These calculated values have been blurred a little, so none is exact

wurtzite GaN, 1NN complex of one Li atom in place of a host Ga atom with one Cd atom in place of a host Ga atom / approximate HSE06 (remark: the host may rearrange around Cd_Ga–Li_Ga(0)) / 0/-2 level relative to the VBM: 1.24 eV
4H-SiC, P on C's site next to S on C's site / approximate HSE06 (remark: at or just beyond a band edge in HSE06) / transition level above valence band (0/-1): 3.23 eV
α-Al2O3, nearest-neighbor pair of Zr replacing an Al atom and Mg in place of one Al atom / approximate HSE06 / transition level above valence band (0/-1): 6.66 eV
SiGe, ordered as zinc blende (the real alloy is random), 1NN complex of Sb on the Si sublattice with P at a site normally held by Ge / approximate HSE06 (remark: P_Ge–Sb_Si(+2) can rearrange into a lower defect) / (+2/+1) level measured from the valence band maximum: 0.31 eV
β-Ga2O3 (space group C2/m), 1NN complex of a single Fe atom replacing Ga with substitutional C on the O site / approximate HSE06 / energy of the -1/-2 transition above the valence band top: 4.31 eV
hafnon (HfSiO4), F_O-Ti_Hf complex / approximate HSE06 / +1/0 ionization level above the VBM: 3.93 eV
BN (space group F-43m), C on B's site next to O on N's site / approximate HSE06 / (+2/+1) level measured from the valence band maximum: 1 eV
diamond cubic Si (space group Fd-3m), Ag replacing a Si atom / approximate HSE06 / +1/0 level relative to the VBM: -0.36 eV